Values estimated by a neural network for real and hypothetical materials (not first-principles results):

[ML-r2SCAN+rVV10 with HSE06 band edges] orthorhombic ZrGe₂(021)/monoclinic Zn₂V₂O₇(110) interface (remark: this method failed a lab check): n-type Schottky barrier height = 0.31 eV
[ML-r2SCAN+rVV10 with HSE06 band edges] cubic Pb(110)/trigonal SnS₂(0001) interface (remark: this method failed a lab check): n-type Schottky barrier height = 0.31 eV
[ML-r2SCAN+rVV10 with HSE06 band edges] Fm-3m Cu(111) on I-42d AgInSe2(101) (remark: this method failed a lab check): n-type Schottky barrier height = -0.12 eV
[ML-r2SCAN+rVV10 with HSE06 band edges] cubic TiN(100)/rhombohedral CaPtF₆(01-12) interface (remark: this method failed a lab check): n-type Schottky barrier height = 1.19 eV
[ML-r2SCAN+rVV10 with HSE06 band edges] cubic PaIr₃(110)/rhombohedral Sb₂Te₃(0001) interface (remark: this method failed a lab check): n-type Schottky barrier height = -0.05 eV
[ML-r2SCAN+rVV10 with HSE06 band edges] monoclinic Pt₃Si(10-1)/monoclinic ScAl₃N₄(010) [wurtzite (11-20)] interface (remark: this method failed a lab check): n-type Schottky barrier height = 2.80 eV
[ML-r2SCAN+rVV10 with HSE06 band edges] cubic NbN(100)/cubic ZnS(100) interface (remark: this method failed a lab check): n-type Schottky barrier height = 0.95 eV
[ML-r2SCAN+rVV10 with HSE06 band edges] cubic HfW₂(110)/hexagonal InGaO₃(10-10) interface (remark: this method failed a lab check): n-type Schottky barrier height = 0.05 eV
[ML-r2SCAN+rVV10 with HSE06 band edges] Fd-3m YNi2(111) on Fm-3m BaS(100) (remark: this method failed a lab check): n-type Schottky barrier height = 0.18 eV
[ML-r2SCAN+rVV10 with HSE06 band edges] orthorhombic V₂C(010)/cubic BAs(110) interface (remark: this method failed a lab check): n-type Schottky barrier height = 1.37 eV
[ML-r2SCAN+rVV10 with HSE06 band edges] P63/mmc V2AlC(0001) on F-43m GaP(110) (remark: this method failed a lab check): n-type Schottky barrier height = 0.98 eV
[ML-r2SCAN+rVV10 with HSE06 band edges] rhombohedral Sb(01-15)/cubic CuI(110) interface (remark: this method failed a lab check): n-type Schottky barrier height = 1.86 eV
[ML-r2SCAN+rVV10 with HSE06 band edges] hexagonal Ti₅Si₃(10-10)/trigonal CaZn₂P₂(0001) interface (remark: this method failed a lab check): n-type Schottky barrier height = 0.61 eV
[ML-r2SCAN+rVV10 with HSE06 band edges] cubic FeCo(110)/monoclinic Y₂SiO₅(20-1) interface (remark: this method failed a lab check): n-type Schottky barrier height = 2.48 eV
[ML-r2SCAN+rVV10 with HSE06 band edges] Fm-3m TiC(100) on R-3m RbNdS2(10-14) (remark: this method failed a lab check; 4f levels left out): n-type Schottky barrier height = 1.44 eV
[ML-r2SCAN+rVV10 with HSE06 band edges] P4/mmm PdHg(101) on P63/mmc MoTe2(0001) (remark: this method failed a lab check): n-type Schottky barrier height = 0.35 eV